Rough figures, taken from calculations and perturbed at random

With approximate HSE06, we obtain for hydrogen in an interstitial position neighboring vanadium incorporated on the silicon sublattice in 4H-SiC a pairing energy for vanadium_{Si} (q = 0) + H_{i} (q = +1) ⇌ (vanadium_{Si}–H_{i}) (q = +1) (positive if bound) of 1.17 eV.
Calculations on a missing oxygen atom neighboring niobium incorporated on the hafnium sublattice in monoclinic HfO2 (space group P2_1/c) with approximate HSE06 yield a pairing energy for Nb_{Hf} (q = 0) + v_{O} (q = 0) ⇌ (Nb_{Hf}–v_{O}) (q = 0) (positive if bound) of 0.82 eV.
With approximate HSE06, we obtain for zinc incorporated on the gallium sublattice neighboring sulfur incorporated on the arsenic sublattice in CuAu-type InGaAs2 (an ordered alloy) a pairing energy for S_{As} (q = +1) + Zn_{Ga} (q = -1) ⇌ (S_{As}–Zn_{Ga}) (q = 0) (positive if bound) of 0.47 eV.
Calculations on hydrogen in an interstitial position neighboring gallium incorporated on the aluminum sublattice in alpha-Al2O3 with approximate HSE06 yield a pairing energy for Ga_{Al} (q = 0) + H_{i} (q = -1) ⇌ (Ga_{Al}–H_{i}) (q = -1) (positive if bound) of 0.2 eV.
Calculations on Si on Y's site next to a vacancy of O in cubic Y2O3 (space group Ia-3) with approximate HSE06 yield a pairing energy for Si_{Y} (q = +1) + v_{O} (q = +1) ⇌ (Si_{Y}–v_{O}) (q = +2) (positive if bound) of 0.52 eV.
Calculations on a vacancy of Mo next to a vacancy of Mo in 2H-MoS2 (space group P63/mmc) with approximate HSE06 (remark: v_Mo–v_Mo(-1) can rearrange into a lower defect; v_Mo–v_Mo can rearrange into a lower defect; the host may rearrange around v_Mo–v_Mo(-1)) yield a pairing energy for v_{Mo} (q = -1) + v_{Mo} (q = 0) ⇌ (v_{Mo}–v_{Mo}) (q = -1) (positive if bound) of 2.69 eV.
Calculations on fluorine in an interstitial position neighboring a bismuth substitutional in c-Si with approximate HSE06 yield a pairing energy for Bi_{Si} (q = +1) + F_{i} (q = +1) ⇌ (Bi_{Si}–F_{i}) (q = +2) (positive if bound) of -0.57 eV.
With approximate HSE06, we obtain for titanium incorporated on the gallium sublattice neighboring lithium incorporated on the gallium sublattice in β-Ga2O3 (space group C2/m) a pairing energy for Li_{Ga} (q = 0) + Ti_{Ga} (q = +1) ⇌ (Li_{Ga}–Ti_{Ga}) (q = +1) (positive if bound) of 0.88 eV.
With approximate HSE06, we obtain for Al on Zr's site next to Al on Zr's site in monoclinic ZrO2 (space group P21/c) a pairing energy for E_F = E_v + E_g/2 (positive if bound) of 0.3 eV.
With approximate HSE06, we obtain for magnesium incorporated on the gallium sublattice neighboring copper incorporated on the gallium sublattice in zinc-blende GaAs (space group F-43m) a pairing energy for neutral defects (positive if bound) of -0.27 eV.
Calculations on nitrogen incorporated on the oxygen sublattice neighboring aluminum incorporated on the germanium sublattice in rutile GeO2 with approximate HSE06 (remark: Al_Ge–N_O(+3) has rearranged away from the named sites; the host may rearrange around N_O(+4)) yield a pairing energy for Al_{Ge} (q = -1) + N_{O} (q = +4) ⇌ (Al_{Ge}–N_{O}) (q = +3) (positive if bound) of 2.62 eV.
With approximate HSE06, we obtain for nitrogen incorporated on the oxygen sublattice neighboring aluminum incorporated on the hafnium sublattice in monoclinic HfZrO4 (space group Pc) (an ordered alloy) (remark: Al_Hf–N_O(+4) has rearranged away from the named sites; the host may rearrange around N_O(+5); N_O(+5) may not be converged) a pairing energy for Al_{Hf} (q = -1) + N_{O} (q = +5) ⇌ (Al_{Hf}–N_{O}) (q = +4) (positive if bound) of 3.31 eV.
With approximate HSE06, we obtain for nitrogen incorporated on the oxygen sublattice neighboring aluminum incorporated on the gallium sublattice in monoclinic InGaZnO4 (space group P2/m) (an ordered alloy) a pairing energy for E_F = E_v + E_g/2 (positive if bound) of -0.21 eV.
Calculations on carbon incorporated on the sulfur sublattice neighboring carbon incorporated on the sulfur sublattice in tungstenite (WS2) (space group P6_3/mmc) with approximate HSE06 yield a pairing energy for C_{S} (q = -1) + C_{S} (q = 0) ⇌ (C_{S}–C_{S}) (q = -1) (positive if bound) of 0.65 eV.
With approximate HSE06, we obtain for zirconium incorporated on the silicon sublattice neighboring carbon incorporated on the oxygen sublattice in alpha-quartz SiO2 (remark: C_O–Zr_Si(+4) has rearranged away from the named sites; C_O–Zr_Si(+4) may not be converged; the host may rearrange around C_O–Zr_Si(+4); a lower state of C_O–Zr_Si(+4) may be missing) a pairing energy for C_{O} (q = +2) + Zr_{Si} (q = 0) + 2 h⁺ ⇌ (C_{O}–Zr_{Si}) (q = +4) (positive if bound) of 2.67 eV.
Calculations on interstitial nitrogen neighboring interstitial nitrogen in alpha-GaN with approximate HSE06 yield a pairing energy for neutral defects (positive if bound) of 1.81 eV.